# Surrogate-model predictions for known or invented materials

When Tl2LuInO6 (space group P21/c) (calculated at 300 K) is calculated with ML-r2SCAN, the lattice thermal conductivity including grain-boundary scattering (100 nm grains) is 2.11 W/mK.
When SrWTeO5F2 (space group P21/c) (calculated at 300 K) is calculated with ML-r2SCAN, the lattice thermal conductivity including grain-boundary scattering (100 nm grains) is 1.11 W/mK.
When NaYSiP2S9 (space group Imm2) (calculated at 300 K) is calculated with ML-r2SCAN+rVV10, the lattice thermal conductivity including grain-boundary scattering (100 nm grains) is 0.52 W/mK.
We ran ML-r2SCAN on CaCd4S5 (space group P3m1) (calculated at 300 K) and found that its lattice thermal conductivity including grain-boundary scattering (100 nm grains) is 3.34 W/mK.
We ran ML-r2SCAN on TiSn3O8 (space group Immm) (calculated at 300 K) and found that its lattice thermal conductivity including grain-boundary scattering (100 nm grains) is 12.4 W/mK.
When RbNaTe (space group Pnma) (calculated at 300 K) is calculated with ML-r2SCAN+rVV10, the lattice thermal conductivity including grain-boundary scattering (100 nm grains) is 0.92 W/mK.
We ran ML-r2SCAN on In2SiS5 (space group Pnnm) (calculated at 300 K) and found that its lattice thermal conductivity including grain-boundary scattering (100 nm grains) is 1.20 W/mK.
We ran ML-r2SCAN+U on ZnCoCr4O8 (space group F-43m) (calculated at 300 K) and found that its lattice thermal conductivity including grain-boundary scattering (100 nm grains) is 17.7 W/mK.
We ran ML-r2SCAN on lanthanum sulfofluoride (space group P63/mmc) (calculated at 300 K) and found that its lattice thermal conductivity including grain-boundary scattering (100 nm grains) is 3.35 W/mK.
We ran ML-r2SCAN on La2Nd6NiO11 (space group C2/m) (at 300 K) and found that its lattice thermal conductivity including grain-boundary scattering (100 nm grains) is 2.29 W/mK.
When BaTm2Mo3Se2S8 (space group Pnma) (calculated at 300 K) is calculated with ML-r2SCAN+rVV10, the lattice thermal conductivity including grain-boundary scattering (100 nm grains) is 1.77 W/mK.
When Ba6Li6U3Ga4Se19S2 (space group C2/m) (calculated at 300 K) is calculated with ML-r2SCAN, the lattice thermal conductivity including grain-boundary scattering (100 nm grains) is 0.77 W/mK.
We ran ML-r2SCAN on Cs5Se2I (space group I4/mcm) (at 300 K) and found that its lattice thermal conductivity including grain-boundary scattering (100 nm grains) is 0.330 W/mK.
We ran ML-r2SCAN on Ba4Al6O12Se (space group I-43m) (calculated at 300 K) and found that its lattice thermal conductivity including grain-boundary scattering (100 nm grains) is 1.61 W/mK.
We ran ML-r2SCAN+U on In(TeO3)F (space group P21/c) (calculated at 300 K) and found that its lattice thermal conductivity including grain-boundary scattering (100 nm grains) is 2.51 W/mK.
We ran ML-r2SCAN+U on NaCo7F16 (space group C2) (calculated at 300 K) and found that its lattice thermal conductivity including grain-boundary scattering (100 nm grains) is 2.40 W/mK.
When Cs2HgO2 (space group I4/mmm) (at 300 K) is calculated with ML-r2SCAN, the lattice thermal conductivity including grain-boundary scattering (100 nm grains) is 1.21 W/mK.
We ran ML-r2SCAN on Ac2AlSbO7 (space group Imma) (calculated at 300 K) and found that its lattice thermal conductivity including grain-boundary scattering (100 nm grains) is 2.34 W/mK.
We ran ML-r2SCAN+rVV10 on Y2Mg3Cl14 (space group C222) (calculated at 300 K) and found that its lattice thermal conductivity including grain-boundary scattering (100 nm grains) is 0.81 W/mK.
We ran ML-r2SCAN on YbInO3 (space group Pm) (calculated at 300 K) and found that its lattice thermal conductivity including grain-boundary scattering (100 nm grains) is 4.03 W/mK.
When Sr3CaF8 (space group I4/mmm) (calculated at 300 K) is calculated with ML-r2SCAN, the lattice thermal conductivity including grain-boundary scattering (100 nm grains) is 3.92 W/mK.
When C18H10S2 (space group P21/c) (at 300 K) is calculated with ML-r2SCAN+rVV10, the lattice thermal conductivity including grain-boundary scattering (100 nm grains) is 1.50 W/mK.
We ran ML-r2SCAN+rVV10 on Be2Sn2Sb3As (space group P31) (calculated at 300 K) and found that its lattice thermal conductivity including grain-boundary scattering (100 nm grains) is 6.0 W/mK.
When In2GaAlAs4 (space group Pc) (calculated at 300 K) is calculated with ML-r2SCAN, the lattice thermal conductivity including grain-boundary scattering (100 nm grains) is 5.4 W/mK.
When BiB2VO8 (space group Cmmm) (calculated at 300 K) is calculated with ML-r2SCAN, the lattice thermal conductivity including grain-boundary scattering (100 nm grains) is 7.8 W/mK.
We ran ML-r2SCAN+rVV10 on LaZrAgSe3S (space group Imma) (calculated at 300 K) and found that its lattice thermal conductivity including grain-boundary scattering (100 nm grains) is 0.91 W/mK.
When NaFe2S3 (space group Cmcm) (calculated at 300 K) is calculated with ML-r2SCAN, the lattice thermal conductivity including grain-boundary scattering (100 nm grains) is 0.95 W/mK.
We ran ML-r2SCAN on In4As2Se3 (space group P21) (calculated at 300 K) and found that its lattice thermal conductivity including grain-boundary scattering (100 nm grains) is 1.98 W/mK.
When MgBe3S4 (space group P-1) (calculated at 300 K) is calculated with ML-r2SCAN, the lattice thermal conductivity including grain-boundary scattering (100 nm grains) is 10.9 W/mK.
We ran ML-r2SCAN on Au2BeSiS4 (space group I-42m) (calculated at 300 K) and found that its lattice thermal conductivity including grain-boundary scattering (100 nm grains) is 1.47 W/mK.
We ran ML-r2SCAN on BiSbO4 (space group P21/c) (at 300 K) and found that its lattice thermal conductivity including grain-boundary scattering (100 nm grains) is 2.75 W/mK.
When Ac2YInO6 (space group P21/c) (calculated at 300 K) is calculated with ML-r2SCAN, the lattice thermal conductivity including grain-boundary scattering (100 nm grains) is 1.97 W/mK.